{"compound": "aluminum germanide Al6Ge5", "space_group": "R-3c, no. 167", "system": "antimony-on-germanium substitution, at the allowed chemical potentials that minimize its formation energy", "method": "ML-r2SCAN with HSE06 band edges", "remark": "further charges may be stable", "formation energy ΔE_f with the Fermi level at the center of the bandgap [eV]": 0.66}
{"compound": "ZnInAsTe", "space_group": "R3m, no. 160", "system": "yttrium-on-zinc substitution, at the allowed chemical potentials that minimize its formation energy", "method": "ML-r2SCAN+rVV10 with HSE06 band edges", "remark": "further charges may be stable", "formation energy ΔE_f with the Fermi level at the center of the bandgap [eV]": 1.41}